ML-r²SCAN+rVV10 predicts that the orthorhombic AgO3TeTl (110) surface (space group Iba2) has an ionization energy of 5.27 eV.
ML-r²SCAN gives the (210) surface of CaTiSeO6 (space group Pna21) an ionization energy of 7.04 eV.
ML-r²SCAN predicts that the orthorhombic BiInO4 (010) surface (space group Cmmm) has an ionization energy of 7.78 eV.
ML-r²SCAN gives the orthorhombic Cs2Se3Zr (021) surface (space group Cmcm) an ionization energy of 4.21 eV.
ML-r²SCAN predicts that the monoclinic Ga3LaO6 (100) surface (space group P21/m) has an ionization energy of 6.05 eV.
ML-r²SCAN predicts that the cubic CeK2O6Te (111) surface (space group Fm-3m) has an ionization energy of 4.65 eV.
ML-r²SCAN+rVV10 gives the orthorhombic AuSSb (010) surface (space group Pca21) an ionization energy of 5.26 eV.
ML-r²SCAN+rVV10 gives the triclinic Ag14Se9Sn2 (001) surface (space group P-1) an ionization energy of 5.19 eV.
ML-r²SCAN gives the monoclinic Ga4O7Zn (31-1) surface (space group C2/c) an ionization energy of 7.06 eV.
ML-r²SCAN+rVV10 predicts that the monoclinic GeS4 (100) surface (space group P21/c) has an ionization energy of 6.31 eV.
ML-r²SCAN gives the (0001) surface of DyRhSeO6 (space group P-31c) (remark: 4f levels left out) an ionization energy of 5.09 eV.
ML-r²SCAN gives the orthorhombic ordered Rb0.5K0.5H (102) surface (space group I212121) an ionization energy of 3.53 eV.